Surrogate-model predictions

Q: What does ML-predicted r2SCAN+rVV10 give for tetragonal YPO4(100)/trigonal Te(10-10)?
A: The work of separation is 0.34 J/m².

Q: What does ML-predicted r2SCAN+rVV10 give for Fm-3m Co2FeAl(111) on P4/n SrBr2(100) (remark: this method failed a lab check: work of separation)?
A: The work of separation is 0.91 J/m².

Task: estimate the ML-predicted r2SCAN+rVV10 result for tetragonal ZnF2(100)/cubic C(100).
Answer: work of separation 1.65 J/m²

Task: estimate the ML-predicted r2SCAN+rVV10 result for cubic GeTe(110)/rhombohedral Ba2BiSbO6(11-20).
Answer: work of separation 0.62 J/m²

Q: What does ML-predicted r2SCAN+rVV10 give for hexagonal NbN(10-10)/cubic NbRuSb(100) (remark: this method failed a lab check: work of separation)?
A: The work of separation is 1.77 J/m².

Q: What does ML-predicted r2SCAN+rVV10 give for Pm-3m SrMg(100) on Pnma SrHfO3(010) (remark: this method failed a lab check: work of separation)?
A: The work of separation is 1.81 J/m².

Task: estimate the ML-predicted r2SCAN+rVV10 result for marcasite-type CuSe2(101)/cubic Ir(100).
Answer: work of separation 2.89 J/m²

Task: estimate the ML-predicted r2SCAN+rVV10 result for R-3m RbDyO2(0001) on P-3m1 Mg3Nb6O11(0001).
Answer: work of separation 1.1 J/m²